Estimates, from a fitted model

Columns: ML-estimated static dielectric constant; ML-estimated θ_D [K]; ML-estimated bulk modulus [gigapascals]
BaSr2Si2O7, 11 419 87
strontium titanium hafnium oxide (SrTi₀.₆₄Hf₀.₃₆O₃), 100 494 160
Sm₂Te₂O₇ (Fd3̄m), 16 335 93
Ca4LuB3O10, 10 495 105
strontium magnesium titanium oxide (SrMg₃Ti₄O₁₂), 100 664 181
yttrium niobium copper oxide (YNb₃Cu₃O₁₂), 32 491 150
Ba₁.₆Sr₀.₄InNbLa₀.₀₃₆O₆.₀₅₄, 31 443 144
calcium strontium manganese oxide (Ca₀.₆Sr₀.₄MnO₃), 37 585 171
MoO₀.₄S₁.₆ (P2₁/c), 13 321 63
molybdenum tungsten oxide (Mo₃W₄O₂₀), 51 362 79
KYb(MoS₄)₂, 10 197 26.0
dysprosium scandium erbium sulfide (DySc₀.₉Er₀.₁S₃), 22 318 84
Ga₅HS₈, 9 281 37.4
O₇Re₂Yb₂, 20 421 192
calcium lanthanum iron oxide (Ca₄LaFe₃O₁₀) (Cm), 21 467 136
Fe₄Si₃O₁₂, 11 645 152
Ba₂O₆TaTb, 36 413 153
Ge0.04Sn2.96N4, 17 484 170
LuBr3, 6.7 136 17.7
K₆Br₄O, 6.4 185 17.0
NiGeO₃ (R3̄c), 11 632 211
chromium scandium oxide (Cr₁.₉₆Sc₀.₀₄O₃), 13 715 231
NbO₆PrSr₂, 33 413 130
Ca₃MgAs₂O₉, 11 488 92